# Estimates from a network trained on simulations for real and hypothetical materials (not simulated directly)

Q: What does ML-r²SCAN+rVV10 with HSE06 band edges give for CaWO<sub>4</sub>(112) (I4<sub>1</sub>/a) with a CrCl<sub>3</sub>(0001) (R-3) overlayer?
A: The VBO (film relative to the substrate) is 0.03 eV.

Task: estimate the ML-r²SCAN+rVV10 with HSE06 band edges result for Cu<sub>3</sub>TaS<sub>4</sub>(110) (P-43m) with an AlGaN<sub>2</sub>(100) (Pmc2<sub>1</sub>) [wurtzite (11-20)] overlayer.
Answer: VBO (film relative to the substrate) -0.69 eV

Task: estimate the ML-r²SCAN+rVV10 with HSE06 band edges result for InF<sub>3</sub>(10-14) (R-3c) with a Ga<sub>2</sub>AsP(112) (P-4m2) [zincblende (110)] overlayer.
Answer: VBO (film relative to the substrate) 5.11 eV

Q: What does ML-r²SCAN+rVV10 with HSE06 band edges give for I4/mmm Na2HgO2(001) on Pc Ag2ZnSiS4(010)?
A: The VBO (film relative to the substrate) is 1.42 eV.